A fitted model's guesses for real and hypothetical materials (not simulated directly).

ML-r2SCAN+rVV10 gives a hexagonal V$_2$AlC (0001)/rhombohedral RbYS$_2$ (10$\bar{1}$1) stack (remark: this method failed a lab check) a work of separation W$_{sep}$ of 1.26 J m⁻².
ML-r2SCAN gives the neutral point defect V$_\text{N}$ in TaBe$_3$N$_3$ (space group #187) (N-rich regime) a formation energy E$_f$ of 4.69 eV.
an ML model of a learned potential gives a-Ge$_9$As$_7$Te$_{35}$Se$_{49}$ a mass density (ρ) of 4.75 g cm⁻³.
ML-r2SCAN gives a N$_3$Hf/HfO$_2$ gate stack (remark: a learned potential made the glass) an unrelaxed work of adhesion of 2.16 J m⁻².
ML-r2SCAN predicts that RbY18Au38 (space group P4/mmm) has a shear modulus G of 29.0 GPa.
an ML model of the study of adsorption in HSE06+D4 (starting from r2SCAN+rVV10's structures) predicts that the (001) surface of SnB4O7 (space group P-1) has a H* adsorption energy ΔE$_{ads}$ (hybrid DFT, HSE06+D4) of 1.31 eV.
ML-r2SCAN predicts that molybdenum containing dissolved zirconium at 750 kelvin has a Gibbs free energy of grain boundary segregation of -0.60 eV.
ML-r2SCAN+rVV10 predicts that Fddd RuGa2(001) on Pca21 ZrO2(210) (remark: this method failed a lab check) has a work of separation W$_{sep}$ of 1.36 J m⁻².